Estimates, from a fitted model

ML-estimated formation energy [eV/atom]:
MnSn = -0.09
Nb2As = -0.58
CoH4(BrO)2 = -0.94
Ni(PBr6)2 = -0.46
TaPt = -0.65
Mg6LaBrO7 = -3.05